Machine-learning estimates, not calculations

Q: What does surrogate r²SCAN+rVV10 give for Nb3Al2C(110) on top of cubic ZrO2(110) (remark: this method failed a lab check: work of separation)?
A: The W_sep is 2.4 J/m2.

Task: estimate the surrogate r²SCAN+rVV10 result for Zr5Si3(0001) on top of cubic CdS(111)A (remark: this method failed a lab check: work of separation).
Answer: W_sep 2.5 J/m2